compound & space group & case & theory & remark & result \\
\hline
Br$_{5}$MgRbSr (11$\bar{2}$) surface & C2/c & from the bulk band edges & ML-r²SCAN+rVV10 & - & ionization potential 7.2 eV \\
B$_{9}$Li$_{2}$Mg$_{2}$N$_{9}$Na$_{2}$S$_{16}$Sn$_{6}$ & P$\bar{6}$m2 & - & ML-r²SCAN+rVV10 & - & bulk modulus 58 GPa \\
CIn$_{3}$ & Pm$\bar{3}$m & In/C site exchange, charge: 0 & ML-r2SCAN & - & energy to exchange two nearby atoms 2.6 eV \\
IrNb$_{2}$Ti & I$\bar{4}$m2 & - & ML-r2SCAN & - & plasma frequency 4.7 eV \\
(NH4)2SiF6 & P63mc & (10-10) surface, from the bulk band edges & ML-HSE06 & - & ionization potential 9.7 eV \\
a-SiO$_{2}$/a-HfO$_{2}$ interface with Ca–Ce oxide interlayer (cation ratio 75:25) & - & - & ML-r2SCAN & a learned potential made the glass; this method failed a lab check; the HfO2 is largely crystalline & threshold shift -0.75 V \\
As$_{4}$In$_{2}$Nd$_{5}$ & I4/mmm & - & ML-r2SCAN & - & shear modulus 39 GPa \\
YIn2 & Imma & (101) surface & ML-r2SCAN & - & work function 3.8 eV \\
amorphous As23Si9Ge7Se48S13 & - & - & ML-HSE06 & a learned potential made the glass & predicted gap without tail states 2.5 eV \\
amorphous Y0.7Nd0.3O1.5 on Si & - & - & ML-r²SCAN with hybrid band edges & a learned potential made the glass; this method failed a lab check; 4f levels left out & electron barrier 1.6 eV \\
O$_{4}$SnTi & Cm & indium substituting for tin (In$_{Sn}$) & ML-HSE06 & further charges may be stable & transition level above valence band (0/-1) 0.4 eV \\
AgLuSn & P6$_{3}$mc & - & ML-r2SCAN & - & shear modulus 47 GPa \\
SrSn$_{0.5}$Ti$_{0.5}$O$_{3}$/SrZrO$_{3}$ heterostructure on a (001) SrTiO$_{3}$ substrate & - & - & an ML model of a dielectric-dependent hybrid with spin–orbit coupling & this method failed a lab check & electron barrier from the first layer into the second 0.5 eV \\
Cs$_{2}$HgS$_{4}$Ti & Fddd & - & ML-r²SCAN+rVV10 & without LO-TO splitting & top optical phonon 451 cm⁻¹ \\
MnNa$_{4}$O$_{4}$ & P$\bar{4}$2$_{1}$c & at 300 K & ML-r²SCAN+U & - & isotopically pure lattice thermal conductivity 2.2 W/(m K) \\
W$_{2}$C(101) (Pbcn)/As$_{2}$Se$_{3}$(010) (P2$_{1}$/c) interface & - & - & ML-r²SCAN+rVV10 with HSE06 band edges & this method failed a lab check & electron barrier 1.3 eV \\
a-Sn$_{26}$Sc$_{11}$Ge$_{29}$Te$_{34}$ (at.%) & - & - & ML-r²SCAN+rVV10 & a learned potential made the glass & density 5.5 g/cm³ \\
Ni$_{3}$P & I4/m & - & ML-r²SCAN, quasi-harmonic to first order & - & mean linear thermal expansion at 300 K by r2SCAN 12 10⁻⁶/K \\
AgCeTe$_{2}$ & P$\bar{3}$m1 & at 300 K & ML-r²SCAN+rVV10 & - & isotopically pure lattice thermal conductivity 0.8 W/(m K) \\
a-As$_{27}$Sb$_{40}$Te$_{33}$ (at.%) & - & - & ML-r²SCAN+rVV10 & a learned potential made the glass & formation energy 0.1 eV/atom \\
Nb$_{2}$O$_{7}$Ra$_{2}$ (100) surface & Cmc2$_{1}$ & - & ML-r²SCAN+rVV10 & - & ionization potential 5.0 eV \\
F$_{2}$Ga$_{6}$O$_{10}$Sn & C2/m & - & ML-HSE06 & - & predicted band gap 4.1 eV \\
W(110) on PbWO4(101) (scheelite structure) & - & - & ML-r²SCAN+rVV10 with HSE06 band edges & - & electron barrier 1.6 eV \\
In(101)/orthorhombic perovskite-type NaTaO$_{3}$(010) & - & - & ML-r²SCAN+rVV10 with HSE06 band edges & - & electron barrier 0.3 eV \\
C$_{3}$H$_{10}$Cl$_{2}$N$_{2}$Mn & P2$_{1}$/m & - & ML-r²SCAN+rVV10 & - & mean electron mass 8 electron masses \\
InS$_{3}$Sb (110) surface & Cmc2$_{1}$ & - & ML-r2SCAN & - & ionization potential 5.8 eV \\
a-Sb$_{39}$Te$_{17}$S$_{44}$ (at.%) & - & - & ML-r²SCAN with HSE06's shift & a learned potential made the glass; this method failed a lab check & predicted Tauc gap 1.1 eV \\
amorphous Si68Mg26B6 oxynitride with 50% N & - & - & ML-r²SCAN+rVV10 & a learned potential made the glass & Young's modulus 149 GPa \\
NaO$_{4}$ScZr (110) surface & Pmc2$_{1}$ & - & an ML model of the study of adsorption in HSE06 (starting from r²SCAN's structures) & - & adsorption energy of OH by HSE06 1.3 eV \\
Cu5GaO3S & Cmc21 & Mg on Cu's site & ML-HSE06 & further charges may be stable & transition level above valence band (+1/0) 1.4 eV \\
AgNbO$_{3}$/KNbO$_{3}$ heterostructure on a (001) LaScO$_{3}$ substrate & - & - & an ML model of a dielectric-dependent hybrid with spin–orbit coupling & this method failed a lab check & electron barrier from the first layer into the second 0.0 eV \\
a-Y$_{0.59}$Si$_{0.41}$O$_{1.44}$N$_{0.18}$ & - & - & ML-HSE06 & a learned potential made the glass & predicted gap with tail states 4.8 eV \\